{"formula": "In0.75Al0.25As/In0.3125Al0.6875As heterojunction, strained to In0.25Al0.75Sb (001)", "xc": "ML-HSE06 + SOC", "remark": "this method failed a lab check", "CBO (In0.3125Al0.6875As − In0.75Al0.25As) [eV]": 0.50}
{"formula": "magnesium gallium aluminum oxide MgGa2Al2O7", "sg": "P6_3", "xc": "ML-r2SCAN", "ε(0)": 7.2}